Machine-learning estimates, not calculations

SrZnF4 (001) (I41/a) deposited on Cu2ZnGeS4 (001) (I-42m) by ML-estimated r2SCAN+rVV10 -> W_sep 0.58 J m⁻²
TmIn3 (110) (Pm-3m) deposited on Ge (110) (Fd-3m) by ML-estimated r2SCAN+rVV10 (remark: this method failed a lab check: work of separation) -> W_sep 1.88 J m⁻²
Zr (0001) in contact with C-ended WC (0001) by ML-estimated r2SCAN+rVV10 (remark: this method has passed no lab check, and failed one on pairs that react) -> W_sep 7.74 J m⁻²
Be (0001) in contact with baddeleyite-type HfO2 (001) by ML-estimated r2SCAN+rVV10 (remark: this method failed a lab check: a work of adhesion's change between two substrates) -> W_sep 1.31 J m⁻²
NbRu (110) (P4/mmm) deposited on NdCd (100) (Pm-3m) by ML-estimated r2SCAN+rVV10 -> W_sep 3.26 J m⁻²
Rh (100) (Fm-3m) deposited on SrCuAs (0001) (P63/mmc) by ML-estimated r2SCAN+rVV10 (remark: this method failed a lab check: work of separation) -> W_sep 1.49 J m⁻²
InAs (100) (F-43m) deposited on CuCrO2 (1-102) (R-3m) by ML-estimated r2SCAN+rVV10 -> W_sep 0.99 J m⁻²
LaCd (110) (Pm-3m) deposited on Nb3Si2 (110) (P4/mbm) by ML-estimated r2SCAN+rVV10 -> W_sep 3.06 J m⁻²
TiSb2 (101) (I4/mcm) deposited on PdHg (111) (P4/mmm) by ML-estimated r2SCAN+rVV10 -> W_sep 2.05 J m⁻²
TaS3 (10-1) (P21/m) deposited on CoPt (100) (P4/mmm) by ML-estimated r2SCAN+rVV10 -> W_sep 1.83 J m⁻²
AlTi4N3 (0001) (P63/mmc) deposited on BiVO4 (010) (Pbcn) by ML-estimated r2SCAN+rVV10 (remark: this method failed a lab check: work of separation) -> W_sep 3.6 J m⁻²
BaPd (010) (Cmcm) deposited on Ag2BaSnS4 (001) (I222) by ML-estimated r2SCAN+rVV10 (remark: this method failed a lab check: work of separation) -> W_sep 1.43 J m⁻²
Cmcm CaPtO3(001) on F-43m BeSe(110) by ML-estimated r2SCAN+rVV10 -> W_sep 0.98 J m⁻²
Ni2Ge (001) (Pnma) deposited on Ti (0001) (P63/mmc) by ML-estimated r2SCAN+rVV10 -> W_sep 4.98 J m⁻²
Ima2 Sr2In2O5(100) on F-43m InP(100) by ML-estimated r2SCAN+rVV10 -> W_sep 2.72 J m⁻²
CoPt (001) (P4/mmm) deposited on ZrIr3 (100) (Pm-3m) by ML-estimated r2SCAN+rVV10 -> W_sep 4.97 J m⁻²
MnS (100) (Fm-3m) deposited on Zr3GeO8 (001) (I-42m) by ML-estimated r2SCAN+rVV10 -> W_sep 1.35 J m⁻²
BeO2H2 (001) (P212121) deposited on GdNbO4 (110) (C2/c) by ML-estimated r2SCAN+rVV10 -> W_sep 1.13 J m⁻²
Ta2GaC (0001) (P63/mmc) deposited on Ta2N (0001) (P-31m) by ML-estimated r2SCAN+rVV10 -> W_sep 6.32 J m⁻²
Li (100) (Im-3m) deposited on GaAsO4 (01-12) (P3121) by ML-estimated r2SCAN+rVV10 (remark: this method failed a lab check: work of separation) -> W_sep 2.76 J m⁻²
Ho (10-10) (P63/mmc) deposited on V6Si5 (011) (Ibam) by ML-estimated r2SCAN+rVV10 -> W_sep 3.33 J m⁻²
NbGa3 (101) (I4/mmm) deposited on TiGe2 (010) (Fddd) by ML-estimated r2SCAN+rVV10 -> W_sep 2.6 J m⁻²
Pnma SrGd2O4(001) on F-43m NdPdBi(110) by ML-estimated r2SCAN+rVV10 -> W_sep 1.17 J m⁻²
MgSc2S4 (110) (Fd-3m) deposited on NbRuSb (110) (F-43m) by ML-estimated r2SCAN+rVV10 -> W_sep 1.53 J m⁻²
ThRh3 (110) (Pm-3m) deposited on MnO2 (110) (P42/mnm) by ML-estimated r2SCAN+rVV10 (remark: this method failed a lab check: work of separation) -> W_sep 2.86 J m⁻²
P-3m1 Sc2C(01-11) on Ccce AuSn4(010) by ML-estimated r2SCAN+rVV10 -> W_sep 1.83 J m⁻²
Sc5Ge3 (10-10) (P63/mcm) deposited on LaCu2 (10-11) (P6/mmm) by ML-estimated r2SCAN+rVV10 -> W_sep 2.28 J m⁻²
NbAs2 (001) (C2/m) deposited on MoO2 (010) (P21/c) by ML-estimated r2SCAN+rVV10 -> W_sep 2 J m⁻²
P-3m1 Ta2C(0001) on Pm-3m ZrRu(110) by ML-estimated r2SCAN+rVV10 -> W_sep 5.12 J m⁻²
MoB2 (01-12) (R-3m) deposited on TaN (10-10) (P-6m2) by ML-estimated r2SCAN+rVV10 -> W_sep 2.57 J m⁻²
P63/mmc Os(10-11) on I4/mmm TaNi2(001) by ML-estimated r2SCAN+rVV10 -> W_sep 5.38 J m⁻²
Pa-3 PdAs2(100) on P-43n Ag3PO4(100) by ML-estimated r2SCAN+rVV10 (remark: this method failed a lab check: work of separation) -> W_sep 1.35 J m⁻²